Surrogate-model predictions

Compound; Theory; Remark; Work of separation [J/m^2]
RuAl(100)/PtGe(001) junction; estimated r2SCAN+rVV10; -; 4.16
Ga(010)/ruthenium diboride-type RuB₂(210); estimated r2SCAN+rVV10; this method has passed no lab check, and failed one on pairs that react; 2.4
ZrS(001)/ScSb(100) junction; estimated r2SCAN+rVV10; -; 0.67
Pd₇Se₂(001)/RbLaO₂(101̄4) junction; estimated r2SCAN+rVV10; this method failed a lab check: work of separation; 1.11
Fd-3m SrPd2(100) on Pm-3m MgAu(110); estimated r2SCAN+rVV10; -; 2.18
PdGa(100)/Ta₂Te₃(201̄) junction; estimated r2SCAN+rVV10; -; 0.83
V(111)/Sb(0001) junction; estimated r2SCAN+rVV10; -; 2.98
β-Co(111)/CaMg₂N₂(101̄1) junction; estimated r2SCAN+rVV10; this method failed a lab check: work of separation; 1.17
Cmmm Ta5B6(010) on P63/mmc MoS2(0001); estimated r2SCAN+rVV10; this method failed a lab check: work of separation; 0.46
Pnma LaGaO3(001) on P4/nmm WO3(001); estimated r2SCAN+rVV10; -; 1.1
Nb₅N₆(101̄0)/HoMg(100) junction; estimated r2SCAN+rVV10; -; 4.28
Ta(110) on Mo2C(111) (ζ-Fe2N structure); estimated r2SCAN+rVV10; this method has passed no lab check, and failed one on pairs that react; 4.46
Zr₅Al₃C(0001)/CdBr₂(0001) junction; estimated r2SCAN+rVV10; this method failed a lab check: work of separation; 1.02
Y₅Si₃(101̄0)/TbTe(100) junction; estimated r2SCAN+rVV10; -; 1.47
LiI(100)/Si(110) junction; estimated r2SCAN+rVV10; -; 0.34
Pd₄S(110)/Ge₂As₂Te₅(0001) junction; estimated r2SCAN+rVV10; this method failed a lab check: work of separation; 1.96
NbAu₂(101̄1)/SrBi₂Ta₂O₉(110) junction; estimated r2SCAN+rVV10; this method failed a lab check: work of separation; 1.61
I4/mcm Ta2B(211) on Fm-3m ErSb(100); estimated r2SCAN+rVV10; -; 2.39
ZrTe(112̄0)/BaSnF₆(112̄0) junction; estimated r2SCAN+rVV10; this method failed a lab check: work of separation; 1.06
Hf₅Al₃N(0001)/hexagonal CdS(101̄0) junction; estimated r2SCAN+rVV10; this method failed a lab check: work of separation; 2.28
Ir₃Ge₇(100)/ThGe(100) junction; estimated r2SCAN+rVV10; -; 2.06
ThSe(100)/Sr₂Nb₅O₉(001) junction; estimated r2SCAN+rVV10; -; 2.04
R-3m B13C2(0001) on R-3m Bi2Te2Se(0001); estimated r2SCAN+rVV10; this method failed a lab check: work of separation; 1.16
Fm-3m YP(100) on Pm-3m FeCo(110); estimated r2SCAN+rVV10; -; 2.38